Predictions of a model fitted to DFT (not first-principles results):

Cr3 Nb1 Pd2 Sn2 in P3m1
functional: ML-DFT-r2SCAN
T$_{MF}$: 1461 K

Gd4 Ge1 O8 in Pbca, nickel incorporated on the germanium sublattice (NiGe), at the defect's most favorable μ limit
functional: ML-r²SCAN with HSE06 band edges
remark: further charges may be stable
defect formation energy ΔH$_{D}$,q (q = +2, E$_{F}$ = E$_{V}$): 0.5 eV

Al1 Ga2 Pd15 Ta18 in Immm
functional: ML-DFT-r2SCAN
average imaginary part of the interband relative permittivity (800–2500 nm): 51

C3 Hf1 Nb1 Ti3 in C2/m
functional: ML-DFT-r2SCAN
total DOS at the Fermi energy calculated with SOC: 0.53 per eV per atom

B1 Ni4 Zn1 in Immm
functional: ML-DFT-r2SCAN
ε$_{2}$^inter(1.5 eV): 27

P2 Se1 Ti1 in P$\bar{3}$m1
functional: ML-DFT-r2SCAN
density of states at the Fermi level: 0.25 per eV per atom

BaIrF6 in P-31c
functional: ML-r²SCAN shifted to the HSE06 gap + spin-orbit coupling
589 nm birefringence: 0.06

Lu6Ni4MoP8 in Pma2
functional: ML-DFT-r2SCAN
ε$_{2}$^inter(0.75 eV): 27

Hf2CoIr5 in Amm2
functional: ML-DFT-r2SCAN
stiffness matrix element C$_{44}$: 154 GPa

Au5 Ca2 Cu15 O4 in Fmmm
functional: ML-DFT-r2SCAN
mass density: 10 g/cm³

Ge32 Si31 Ta1 in P$\bar{4}$3m, (210) surface, from the bulk band edges
functional: ML-DFT-HSE06
electron affinity (EA): 4.1 eV

Mn1 Sn1 Zr1 in P$\bar{6}$2m
functional: ML-DFT-r2SCAN
E$_{coh}$ per atom: 4.4 eV/atom